Estimated by a model fitted to DFT

Q: What does ML-HSE06 give for Sr on Si's site next to interstitial Li in beta-Si3N4 (remark: shallow levels aren't counted)?
A: The +2/+1 level below the conduction band minimum is 5.74 eV.

Task: estimate the ML-estimated HSE06 result for Lu substituting for Ge in the first coordination shell of the Hf_Ge substitutional defect in hexagonal GeO2 (remark: shallow levels aren't counted).
Answer: ε(+1/0) measured down from the conduction band edge 4.27 eV

Q: What does ML-HSE06 give for Te on the Ge sublattice in the first coordination shell of the As-on-Ge substitution in germanium (remark: shallow levels aren't counted)?
A: The charge transition level (+3/+2) below the conduction band minimum is 0.61 eV.

Q: What does ML-predicted HSE06 give for the nearest-neighbour configuration of B at a site normally held by Ca and one B atom in place of a host Ca atom in fluorite CaF2 (remark: shallow levels aren't counted)?
A: The transition level below conduction band (0/-1) is 1.83 eV.

Q: What does surrogate HSE06 give for the Ca_Zn-Ti_Zn complex in zinc-blende ZnS (space group F-43m) (remark: shallow levels aren't counted)?
A: The distance of the +1/0 level below the conduction band is 1.24 eV.

Q: What does ML-estimated HSE06 give for Be on Zn's site next to Si on O's site in InGaZnO4 (space group P2/m) (an ordered alloy) (remark: shallow levels aren't counted)?
A: The distance of the 0/-1 level below the conduction band is 0.38 eV.

Task: estimate the ML-HSE06 result for the Si_Sr-Sn_Sr complex in tetragonal SrTiO3 (remark: shallow levels aren't counted).
Answer: energy of the +4/+2 transition below the conduction band bottom 0.81 eV

Q: What does surrogate HSE06 give for C on the La site next to Ca on the La site in hexagonal La2O3 (remark: shallow levels aren't counted)?
A: The +2/+1 level below the conduction band minimum is 4.56 eV.

Q: What does surrogate HSE06 give for the nearest-neighbour pair of the Sc_Al substitutional defect and Li on the Al sublattice in α-Al2O3 (remark: shallow levels aren't counted)?
A: The +1/0 thermodynamic level below the CBM is 7.38 eV.

Task: estimate the estimated HSE06 result for one Si atom in place of a host Y atom directly beside the I_O substitutional defect in bixbyite Y2O3 (remark: shallow levels aren't counted).
Answer: depth of the +2/0 level below the CBM 1.36 eV

Task: estimate the ML-HSE06 result for a nearest-neighbor pair of Si on the Mo site and B on the Mo site in molybdenite (MoS2) (space group P63/mmc) (remark: shallow levels aren't counted).
Answer: distance of the -2/-3 level below the conduction band 0.45 eV

Task: estimate the estimated HSE06 result for a nearest-neighbor pair of Zn substituting for Zr and substitutional Sc on the Hf sublattice in HfZrO4 (space group Pc) (an ordered alloy) (remark: shallow levels aren't counted).
Answer: distance of the 0/-1 level below the conduction band 4.58 eV

Q: What does surrogate HSE06 give for a complex of Cl at a N site and an extra, interstitial C atom in wurtzite GaN (space group P63mc) (remark: shallow levels aren't counted)?
A: The distance of the +2/+1 level below the conduction band is 1.61 eV.

Task: estimate the ML-predicted HSE06 result for Li on Al's site next to a vacancy of Al in rhombohedral LaAlO3 (space group R-3c) (remark: shallow levels aren't counted).
Answer: distance of the -1/-2 level below the conduction band 4.04 eV

Task: estimate the ML-predicted HSE06 result for Mg on the Hf site paired with N at an O site in HfSiO4 (space group I41/amd) (remark: shallow levels aren't counted).
Answer: +4/+3 thermodynamic level below the CBM 6.92 eV

Task: estimate the ML-HSE06 result for the nearest-neighbour pair of Sc substituting for Ti and Cr at an interstitial site in anatase (TiO2) (remark: shallow levels aren't counted).
Answer: transition level below conduction band (+5/+3) 2.4 eV

Q: What does estimated HSE06 give for the Mo_Hf-Sn_Hf complex in monoclinic HfO2 (remark: shallow levels aren't counted)?
A: The transition level below conduction band (+2/+1) is 3.04 eV.

Task: estimate the ML-predicted HSE06 result for Cu on Sn's site next to a vacancy of Sn in rutile SnO2 (remark: shallow levels aren't counted).
Answer: energy of the -1/-2 transition below the conduction band bottom 0.9 eV

Task: estimate the ML-estimated HSE06 result for a nearest-neighbor pair of P on the Si site and Cl in place of one Si atom in 4H-SiC (remark: shallow levels aren't counted).
Answer: charge transition level (+3/+2) below the conduction band minimum 2.5 eV

Task: estimate the surrogate HSE06 result for Mg on C's site next to Pd on C's site in C (space group Fd-3m) (remark: shallow levels aren't counted).
Answer: energy of the +1/0 transition below the conduction band bottom 4.22 eV

Task: estimate the ML-estimated HSE06 result for a single Zn atom replacing Si and a single Y atom replacing Si on neighbouring sites in α-quartz SiO2 (remark: shallow levels aren't counted).
Answer: ε(+1/0) measured down from the conduction band edge 6.67 eV

Task: estimate the ML-HSE06 result for Sc on Zn's site next to interstitial Zn in wurtzite ZnO (space group P63mc) (remark: shallow levels aren't counted).
Answer: +3/+1 transition level relative to the CBM (downward) 0.33 eV

Q: What does estimated HSE06 give for the O_Si-Pt_Si pair in diamond cubic Si (space group Fd-3m) (remark: shallow levels aren't counted)?
A: The energy of the 0/-1 transition below the conduction band bottom is 0.27 eV.

Task: estimate the ML-HSE06 result for the F-on-O substitution immediately neighbouring the Mg_Si substitutional defect in zircon, ZrSiO4 (remark: shallow levels aren't counted).
Answer: +1/-1 transition level relative to the CBM (downward) 5.26 eV

Q: What does ML-predicted HSE06 give for the Be_i-Ga_i complex in β-Ga2O3 (remark: shallow levels aren't counted)?
A: The energy of the +5/+3 transition below the conduction band bottom is 1.31 eV.

Q: What does ML-predicted HSE06 give for the C_N-C_i pair in 2H-AlN (remark: shallow levels aren't counted)?
A: The transition level below conduction band (-1/-3) is 0.82 eV.

Task: estimate the ML-predicted HSE06 result for the F_P-Se_P complex in zinc-blende GaP (space group F-43m) (remark: shallow levels aren't counted).
Answer: E_C − ε(+1/-1) 0.62 eV

Task: estimate the ML-estimated HSE06 result for Si on the Se sublattice directly beside the Na_i defect in 2H-WSe2 (space group P63/mmc) (remark: shallow levels aren't counted).
Answer: 0/-1 level below the conduction band minimum 0.78 eV

Task: estimate the ML-estimated HSE06 result for the N interstitial immediately neighbouring one Ta atom in place of a host Be atom in wurtzite BeO (remark: shallow levels aren't counted).
Answer: charge transition level (-3/-4) below the conduction band minimum 0.7 eV